Surrogate-model predictions

rutile GeO2, Li_Ge–Be_i center; ML-hybrid DFT (HSE06) (remark: shallow levels aren't counted); (0/-) defect level above the top of the valence band 1.13 eV
monoclinic Ga2O3, Zn_Ga–Be_i center; surrogate hybrid DFT (HSE06) (remark: shallow levels aren't counted); (2+/+) defect level above the top of the valence band 0.16 eV
rutile SnO2, Al_Sn–Mn_Sn center; ML-estimated hybrid DFT (HSE06) (remark: shallow levels aren't counted); (0/-) defect level above the top of the valence band 1.51 eV
β-Si3N4 (space group P63/m, no. 176), Ti_Si–N_i center; ML-predicted hybrid DFT (HSE06) (remark: shallow levels aren't counted); (+/0) defect level above the top of the valence band 1.32 eV
zincblende GaP (space group F-43m, no. 216), Vac_Ga–Vac_Ga center; estimated hybrid DFT (HSE06) (remark: shallow levels aren't counted); (0/-) defect level above the top of the valence band 0.52 eV
indium gallium zinc oxide (InGaZnO4) (space group P2/m, no. 10), La_Ga–Si_Ga center, an ordered alloy; estimated hybrid DFT (HSE06) (remark: shallow levels aren't counted); (2+/+) defect level above the top of the valence band 0.12 eV
HfSiO4 (space group I41/amd), Mo on Si's site next to Y on Si's site; ML-hybrid DFT (HSE06) (remark: shallow levels aren't counted); (2+/+) defect level above the top of the valence band 0.56 eV
zinc-blende AlAs (space group F-43m), C on As's site next to Cu on Al's site; ML-estimated hybrid DFT (HSE06) (remark: shallow levels aren't counted); (0/-) defect level above the top of the valence band 0.03 eV